| compound | functional | unrelaxed separation energy per unit area [J/m^2] |
|---|---|---|
| monolayer h-BN on CoSi2(111) | ML-r2SCAN+rVV10 | 0.29 |